Surrogate-model predictions (not simulated directly).

Mg4Fe6Mo6Ge2N9 (space group C2/m), (4 0 -3) surface by an ML model of the study of adsorption in HSE06+D4 (starting from r2SCAN's structures) -> adsorption energy of C by HSE06+D4 2.2 eV
Ca2Ni2Zn (space group C2/c), (0 1 0) surface by ML-r2SCAN -> adsorption energy of OH by r2SCAN -2.1 eV
Co6Mo9P10Pd7 (space group P1), (0 1 0) surface by ML-r2SCAN -> adsorption energy of H by r2SCAN -0.6 eV
Ti3NiFe2BN2 (space group P-3m1), (11-20) surface by ML-RPBE -> adsorption energy of F by RPBE -2.0 eV